At the ML-DFT (r2SCAN) level, the Ge–Fe antisite pair in dysprosium iron germanide DyFe6Ge6 in Cmcm, #63 (charge: 0) shows a site-exchange energy for two neighboring atoms of 1.86 eV. According to ML-r2SCAN+rVV10, a neutral vacancy on the Se sublattice in SeTe$_5$Y$_4$ in C2/m (Se-rich limit) has a formation enthalpy of 4.92 eV. At the ML-DFT (r2SCAN) level, LiAlGe2N4 in Pmn21 shows an isotopically pure average lattice thermal conductivity at 300 K (r2SCAN, BTE) of 85 W/mK. At the ML-DFT (r2SCAN) level, AlNaS$_4$Se$_2$Zn in P3 shows a shear modulus μ of 11.3 GPa. At the ML-r2SCANh level, CaSi2O5 in C2/c (remark: without LO-TO splitting) shows a highest phonon wavenumber at q = 0 (without LO–TO splitting) of 1047 1/cm. At the ML-DFT (r2SCAN) level, RhZr3Se6 in R-3 shows a ΔE$_f$ of -1.36 eV/atom. According to ML-DFT (r2SCAN), Ac4Be3O9 in R3 has a predicted band gap E$_g$ of 4.35 eV. At the ML-DFT (r2SCAN) level, AsGa$_4$In$_2$Mg$_2$PSe$_8$ in P1 shows a bulk modulus B of 41.5 GPa. According to ML-DFT (r2SCAN), Al$_2$AuRh in P4/mmm has a plasma frequency ω$_p$ of 6.79 eV. According to ML-DFT (r2SCAN), V3Hf on amorphous HfO2 with 7 O/nm² between them (remark: a learned potential made the glass; this method failed a lab check) has an eWF of 3.67 eV. According to ML-DFT (r2SCAN), the (1 0 1) face of CuK$_2$ in I4/mcm has an E$_{surf}$ of 0.13 J/m². According to ML-r2SCAN+rVV10 with HSE06 band edges, a Nb dopant on a Zr site in Ag$_2$MgTe$_4$Zr in I$\bar{4}$ (remark: further charges may be stable) has a (+/0) donor level above the valence band of 0.74 eV. At the ML-DFT (r2SCAN) level, Cr$_2$GeSn$_3$V$_2$ in Fm$\bar{3}$m shows an electron-phonon resistivity at 300 K of 92 μΩ·cm. At the ML-r2SCAN+rVV10 level, Ti-terminated 211 MAX-structured Ti$_2$SnC(0001) covered by Cu$_3$Au(111) (remark: this method failed a lab check) shows a work of separation of 4.12 J/m². At the ML model of the study of adsorption in HSE06 (starting from r2SCAN's structures) level, the (0 0 1) face of Sb$_3$Se$_6$Y in P2$_1$/m shows a HSE06 adsorption energy of H of 0.90 eV. At the ML-HSE06 with spin–orbit coupling level, the Ga$_{0.875}$In$_{0.125}$As/In$_{0.5625}$Al$_{0.4375}$As$_{0.8125}$Sb$_{0.1875}$ heterojunction on GaSb(001) (remark: this method failed a lab check) shows a VBM of In$_{0.125}$Ga$_{0.875}$As relative to In$_{0.5625}$Al$_{0.4375}$As$_{0.8125}$Sb$_{0.1875}$ of 0.28 eV.